Estimated by a model fitted to DFT

formula; space group; case; functional; binding energy of the complex formed via Mg_C(-2) + F_i(-1) → Mg_C–F_i(-3) [eV]
4H-SiC; P63mc; extra F atom between lattice sites next to Mg at a site normally held by C; ML-estimated HSE06; -0.21